Estimated by a model fitted to DFT

Q: What does estimated HSE give for the complex formed by a Sr substitutional on Hf and a Se substitutional on O in monoclinic hafnia (remark: shallow levels aren't counted)?
A: The transition level above valence band (+4/+2) is 1.28 eV.